Machine-learning estimates

When a GaN channel with an a-Al0.6Si0.4O1.03N0.44 dielectric is calculated with ML-r²SCAN with hybrid band edges (remark: a learned potential made the glass; this method failed a lab check), the conduction band discontinuity (insulator minus the semiconductor) is 2.8 eV.
We ran ML-r²SCAN with hybrid band edges on amorphous Mg0.8Hf0.2O0.87N0.22 on GaN (remark: a learned potential made the glass; this method failed a lab check) and found that its conduction band discontinuity (insulator minus the semiconductor) is 0.8 eV.
We ran ML-r²SCAN with hybrid band edges on a 4H-SiC channel with an a-Si0.8Hf0.2O1.45N0.36 dielectric (remark: a learned potential made the glass; this method failed a lab check) and found that its conduction band discontinuity (insulator minus the semiconductor) is 2.1 eV.
We ran ML-r²SCAN with hybrid band edges on a 1L-MoSe2 channel with an a-LaNbO4 dielectric (remark: a learned potential made the glass; this method failed a lab check) and found that its conduction band discontinuity (insulator minus the semiconductor) is 1.8 eV.
When an InAlAs2 channel with an a-La0.9Tm0.1O1.5 dielectric is calculated with ML-r²SCAN with hybrid band edges (remark: a learned potential made the glass; this method failed a lab check; 4f levels left out), the conduction band discontinuity (insulator minus the semiconductor) is 1.8 eV.
We ran ML-r²SCAN with hybrid band edges on a 4H-SiC channel with an a-Be0.8Ge0.2O1.2 dielectric (remark: a learned potential made the glass; this method failed a lab check) and found that its conduction band discontinuity (insulator minus the semiconductor) is 1.1 eV.
When a 4H-SiC channel with an a-Hf0.9Sc0.1O1.95 dielectric is calculated with ML-r²SCAN with hybrid band edges (remark: a learned potential made the glass; this method failed a lab check), the conduction band discontinuity (insulator minus the semiconductor) is 0.9 eV.
When a 1L-WSe2 channel with an a-Er0.6Si0.4O1.7 dielectric is calculated with ML-r²SCAN with hybrid band edges (remark: a learned potential made the glass; this method failed a lab check; 4f levels left out), the conduction band discontinuity (insulator minus the semiconductor) is 2.2 eV.
When a 4H-SiC channel with an a-Ga0.9Ca0.1O1.45 dielectric is calculated with ML-r²SCAN with hybrid band edges (remark: a learned potential made the glass; this method failed a lab check), the conduction band discontinuity (insulator minus the semiconductor) is -0.9 eV.
We ran ML-r²SCAN with hybrid band edges on a 1L-WS2 channel with an a-AlNbO4 dielectric (remark: a learned potential made the glass; this method failed a lab check) and found that its conduction band discontinuity (insulator minus the semiconductor) is 0.5 eV.
We ran ML-r²SCAN with hybrid band edges on amorphous Zn0.6Sc0.4O1.2 on Si (remark: a learned potential made the glass; this method failed a lab check) and found that its conduction band discontinuity (insulator minus the semiconductor) is 0.3 eV.
When a GaN channel with an a-Sn0.8Ge0.2O2 dielectric is calculated with ML-r²SCAN with hybrid band edges (remark: a learned potential made the glass; this method failed a lab check), the conduction band discontinuity (insulator minus the semiconductor) is -1.0 eV.
When a GaN channel with an a-Al0.9Tb0.1O1.5 dielectric is calculated with ML-r²SCAN with hybrid band edges (remark: a learned potential made the glass; this method failed a lab check; 4f levels left out), the conduction band discontinuity (insulator minus the semiconductor) is 2.5 eV.
We ran ML-r²SCAN with hybrid band edges on a Si channel with an a-Hf0.9Al0.1O1.19N0.51 dielectric (remark: a learned potential made the glass; this method failed a lab check) and found that its conduction band discontinuity (insulator minus the semiconductor) is 1.0 eV.
We ran ML-r²SCAN with hybrid band edges on a 1L-MoTe2 channel with an a-Hf2Ta2O9 dielectric (remark: a learned potential made the glass; this method failed a lab check) and found that its conduction band discontinuity (insulator minus the semiconductor) is 1.0 eV.
We ran ML-r²SCAN with hybrid band edges on a Si3Ge channel with an a-AlPO4 dielectric (remark: a learned potential made the glass; this method failed a lab check) and found that its conduction band discontinuity (insulator minus the semiconductor) is 3.4 eV.
We ran ML-r²SCAN with hybrid band edges on a GaSb channel with an a-Ca0.8Ge0.2O1.2 dielectric (remark: a learned potential made the glass; this method failed a lab check) and found that its conduction band discontinuity (insulator minus the semiconductor) is 1.7 eV.
We ran ML-r²SCAN with hybrid band edges on a GaN channel with an a-Si0.8Ga0.2O1.38N0.35 dielectric (remark: a learned potential made the glass; this method failed a lab check) and found that its conduction band discontinuity (insulator minus the semiconductor) is 2.9 eV.
We ran ML-r²SCAN with hybrid band edges on a GaAs channel with an a-Tb0.7Sc0.3O1.5 dielectric (remark: a learned potential made the glass; this method failed a lab check; 4f levels left out) and found that its conduction band discontinuity (insulator minus the semiconductor) is 1.8 eV.
We ran ML-r²SCAN with hybrid band edges on a Si channel with an a-Y0.9Ga0.1O1.5 dielectric (remark: a learned potential made the glass; this method failed a lab check) and found that its conduction band discontinuity (insulator minus the semiconductor) is 1.6 eV.
When amorphous Ga0.6Ca0.4O1.3 on GaN is calculated with ML-r²SCAN with hybrid band edges (remark: a learned potential made the glass; this method failed a lab check), the conduction band discontinuity (insulator minus the semiconductor) is 0.8 eV.
When a 1L-MoS2 channel with an a-Dy2Ti2O7 dielectric is calculated with ML-r²SCAN with hybrid band edges (remark: a learned potential made the glass; this method failed a lab check; 4f levels left out), the conduction band discontinuity (insulator minus the semiconductor) is 2.1 eV.
We ran ML-r²SCAN with hybrid band edges on a GaN channel with an a-Hf2Y2O7 dielectric (remark: a learned potential made the glass; this method failed a lab check) and found that its conduction band discontinuity (insulator minus the semiconductor) is 1.7 eV.
We ran ML-r²SCAN with hybrid band edges on amorphous Ca0.6Mg0.4O1 on 4H-SiC (remark: a learned potential made the glass; this method failed a lab check) and found that its conduction band discontinuity (insulator minus the semiconductor) is -0.4 eV.